Machine-learning estimates, not calculations

monoclinic hafnium oxide, Cu–Ni defect pair (Cu(i)–Ni(i)) / ML-predicted hybrid DFT (HSE06) / association energy (energy released on pairing) for Cu(i)′ + Ni(i)^{×} → (Cu(i)–Ni(i))′: 0.7 eV